A fitted model's guesses for possibly hypothetical materials (not calculations).

At the ML-DFT (r2SCAN) level, Be3Rb2S4 in Ibam shows an effective mass of a hole (m*h) of 1.48 m₀.
According to ML-r2SCAN+rVV10, SnPTe3 in Pc has an effective mass of a hole (m*h) of 0.71 m₀.
At the ML-HSE06 with spin-orbit coupling where it matters, averaged at 300 K, over all directions level, C11H12O6 in P-1 (carriers: holes) shows a HSE06 mean hole effective mass mh* of 8.0 m₀.
According to ML-DFT (r2SCAN), Sn2RuNiV2 in I-42d has an effective mass of a hole (m*h) of 1.47 m₀.
At the ML-r2SCAN+rVV10 level, GaBa12Si3S20 in Pm shows an effective mass of a hole (m*h) of 6.5 m₀.
At the ML-r2SCAN+rVV10 level, Ge3B3N6Cl2F in P2_1/m shows an effective mass of a hole (m*h) of 1.78 m₀.
At the ML-r2SCAN+rVV10 level, MgLaSiTe5O8F23 in P2_1/c shows an effective mass of a hole (m*h) of 24.3 m₀.
At the ML-DFT (r2SCAN) level, SnAl4S7 in Pc shows an effective mass of a hole (m*h) of 3.4 m₀.
According to ML-r2SCAN+U, Ga3FeBi4O12 in R3c has an effective mass of a hole (m*h) of 3.6 m₀.
According to ML-DFT (r2SCAN), Ag2BeSiTeSe3 in P1 has an effective mass of a hole (m*h) of 0.78 m₀.
At the ML-r2SCAN+rVV10 level, Te21H14I2O2 in P-1 shows an effective mass of a hole (m*h) of 1.43 m₀.
According to ML-DFT (r2SCAN), MnCa2O3 in Pnma has an effective mass of a hole (m*h) of 9.6 m₀.